Estimated by a model fitted to DFT

[estimated r²SCAN+rVV10] cubic VH2 (111) covered by hexagonal WN (0001): work of separation = 5.4 J/m²
[estimated r²SCAN+rVV10] pyrite-type PtAs2 (100) covered by rock-salt TbAs (100) (remark: this method failed a lab check: work of separation): work of separation = 1.4 J/m²
[estimated r²SCAN+rVV10] F-43m GaP(110) on F-43m SiGe(110): work of separation = 2.6 J/m²
[estimated r²SCAN+rVV10] tetragonal FePt (101) covered by tetragonal V5Si3 (101): work of separation = 4.3 J/m²